Estimated by a model fitted to DFT

According to ML-estimated HSE06, the nearest-neighbour pair of Nb on the Hf sublattice and an extra Cu atom between lattice sites in monoclinic HfO2 has a complex binding energy for total charge +1 of 0.32 eV.